Surrogate-model predictions

## Ta (110) on Ta-terminated tungsten carbide-type TaN (10−12)
ML-estimated r²SCAN+rVV10 results
remark: this method has passed no lab check, and failed one on pairs that react
reversible work per unit area to separate the interface into two free surfaces: 4.18 J m-2